# Surrogate-model predictions for materials that may not exist (not calculations)

We ran ML-GW (G0W0 from r²SCAN) on Ba2 O9 Si3 Sr1 [Pnma] and found that its estimated band-gap energy is 7.65 eV.
When Cu1 Mo1 O6 Ra2 [P-1] is calculated with ML-hybrid DFT (HSE06), the estimated band-gap energy is 3.19 eV.
When C6H12N2O5S [P-1] is calculated with ML-hybrid DFT (HSE06), the estimated band-gap energy is 5.09 eV.
We ran ML-HSE06+D3 on S4 Sn1 W1 [Pca2_1] and found that its estimated band-gap energy is 1.11 eV.
We ran ML-hybrid DFT (HSE06) on B3 Mo3 Rb1 [P4/mmm] and found that its estimated band-gap energy is 0.00 eV.
We ran ML-hybrid DFT (HSE06) on Li2Ba2US5 [C2/m] and found that its estimated band-gap energy is 2.31 eV.
When Ag1 Se2 Sm1 [C2/m] is calculated with ML-DD-r²SCANH (remark: 4f levels left out), the estimated band-gap energy is 2.32 eV.
When As1 Cu3 Mg2 O6 [R-3c] is calculated with ML-hybrid DFT (HSE06), the estimated band-gap energy is 2.55 eV.
We ran ML-hybrid DFT (HSE06) on TeIBr3 [Cc] and found that its estimated band-gap energy is 2.32 eV.
We ran ML-hybrid DFT (HSE06) on Tl2PbSnF6 [P1] and found that its estimated band-gap energy is 3.89 eV.
When Ca2 Eu2 S1 Zr2 [I4/mmm] is calculated with ML-hybrid DFT (HSE06), the estimated band-gap energy is 0.00 eV.
We ran ML-GW (G0W0 from r²SCAN) on Pa2O5 (protactinium pentoxide) [Ama2] and found that its estimated band-gap energy is 4.55 eV.
When Se6 Si1 Sn2 [C2/c] is calculated with ML-hybrid DFT (HSE06), the estimated band-gap energy is 1.91 eV.
We ran ML-hybrid DFT (HSE06) on La15YGaO25 [P1] and found that its estimated band-gap energy is 2.20 eV.
When F15 Ho4 Li3 [Pmma] is calculated with ML-hybrid DFT (HSE06) (remark: 4f levels left out), the estimated band-gap energy is 9.44 eV.
We ran ML-G0W0 with spin-orbit coupling on Ag2 Ca1 S4 Si1 [I-42m] and found that its estimated band-gap energy is 2.47 eV.